Q: What does ML-r²SCAN shifted to the HSE06 gap give for K<sub>2</sub>PdTe<sub>3</sub>O<sub>12</sub> (#166)?
A: The birefringence Δn at long wavelengths is 0.07.

Q: What does ML-r²SCAN+U shifted to the HSE06 gap give for Ba2ScUO6 (Cmmm)?
A: The birefringence Δn at long wavelengths is 0.021.

Q: What does ML-r²SCAN shifted to the HSE06 gap give for LiSrF3 (R3c)?
A: The birefringence Δn at long wavelengths is 0.007.

Task: estimate the ML-r²SCAN+rVV10 shifted to the HSE06 gap result for Cs<sub>2</sub>LiNbTe<sub>4</sub> (#121).
Answer: birefringence Δn at long wavelengths 0.03

Q: What does ML-r²SCAN shifted to the HSE06 gap give for Na<sub>4</sub>BiGa<sub>3</sub>S<sub>8</sub> (#166)?
A: The birefringence Δn at long wavelengths is 0.19.

Q: What does ML-r²SCAN+rVV10 shifted to the HSE06 gap give for Zr(SO<sub>4</sub>)<sub>2</sub> (zirconium sulphate) (#4)?
A: The birefringence Δn at long wavelengths is 0.025.

Task: estimate the ML-r²SCAN+rVV10 shifted to the HSE06 gap result for MgAgBiS<sub>3</sub> (#57).
Answer: birefringence Δn at long wavelengths 0.16

Q: What does ML-r²SCAN+rVV10 shifted to the HSE06 gap give for SrZrGeO<sub>5</sub> (#15)?
A: The birefringence Δn at long wavelengths is 0.08.

Task: estimate the ML-r²SCAN+rVV10 shifted to the HSE06 gap result for RbNa<sub>3</sub>Mg<sub>3</sub>H<sub>10</sub> (#121).
Answer: birefringence Δn at long wavelengths 0.007

Q: What does ML-r²SCAN+rVV10 shifted to the HSE06 gap give for C<sub>14</sub>H<sub>15</sub>Li<sub>3</sub> (#9)?
A: The birefringence Δn at long wavelengths is 0.17.

Q: What does ML-r²SCAN shifted to the HSE06 gap give for Na<sub>2</sub>UNpN<sub>4</sub> (#10)?
A: The birefringence Δn at long wavelengths is 0.7.

Q: What does ML-r²SCAN+rVV10 shifted to the HSE06 gap give for C16H28La10O10Zn (P-1)?
A: The birefringence Δn at long wavelengths is 0.09.